Estimates, from a fitted model

Columns: ML-estimated fundamental band gap [eV]; ML-estimated volume per atom [Å³]; ML-estimated bulk modulus [GPa]; ML-estimated Young's modulus [GPa]
Y4GaSbSe9 is 1.44 24.6 57 70
P3H2Cl17 is 4.25 26.2 7.2 10.3
Ba2ScTe5In is 1.23 34.6 31.9 43.5
Ag2Ga2SnSe6 is 1.65 25.4 35.6 45.1
Nb2AgAsO10 is 2.59 14.69 62 83
Eu4Ga2Si3O15 is 3.42 12.20 147 171
K2PtC4O4 (Fddd) is 2.76 17.55 23.2 28.7
P3IO4 is 3.59 19.66 14.6 26.3